# Learned estimates of DFT results for known or invented materials

- Cu2MoO4 (I4/mmm), (001) surface: ML-r²SCAN tensile surface stress averaged over directions 0.12 N/m